Estimates for ideal, clean interfaces

{"formula": "SnO2(101) covered by rhombohedral GeTe(11-20)", "xc": "ML-estimated r2SCAN+rVV10", "ideal work of separation [J/m2]": 0.79}
{"formula": "ThNi2(10-11) covered by ZrTe5(010)", "xc": "ML-estimated r2SCAN+rVV10", "ideal work of separation [J/m2]": 1.6}